Output of a DFT surrogate for real and hypothetical materials (not simulated directly):

Calculations on amorphous Ta59Ge27Zn14 oxide with ML-r2SCAN+rVV10 (remark: a learned potential made the glass) yield a mean cation coordination number of 5.10.

With ML-r²SCAN, we obtain for tetragonal PtIr$_{4}$Nb$_{5}$ [P4/mmm, no. 123] a logarithmic volume derivative of the magnetic moment of 5.67.

With ML-r²SCAN, we obtain for orthorhombic Au$_{2}$MnMg$_{8}$ [Immm, no. 71] an interband part of Im ε(ω) at a photon energy of 1 eV of 40.1.

Calculations on CsScSiO4 [Pnma] (at 300 K) with ML-r²SCAN yield a frequency at 90% cumulative lattice thermal conductivity of 346 cm⁻¹.